Estimated by a model fitted to DFT

estimated r2SCAN+rVV10 run on Y3Ge5(001) [Fdd2]/SrAl4O7(100) [C2/c] stack (remark: this method failed a lab check: work of separation) finished: ideal work of separation (W_sep) = 0.56 J m⁻²
estimated r2SCAN+rVV10 run on Fm-3m Ca(111) on Fm-3m Rb2O(110) (remark: this method failed a lab check: work of separation) finished: ideal work of separation (W_sep) = 0.77 J m⁻²
estimated r2SCAN+rVV10 run on TaS3(10-1) [P21/m]/Ir3Si4(100) [Pnma] stack finished: ideal work of separation (W_sep) = 0.99 J m⁻²
estimated r2SCAN+rVV10 run on CaAg(111) [Cmcm]/V(100) [Im-3m] stack finished: ideal work of separation (W_sep) = 2.14 J m⁻²